Surrogate-model predictions

At the ML-estimated r2SCAN+rVV10 level, Ag(001) on N-ended Ta2N(11−21) (ε-Fe2N structure) (remark: this method has passed no lab check, and failed one on pairs that react) shows a work of separation of 1.5 J/m².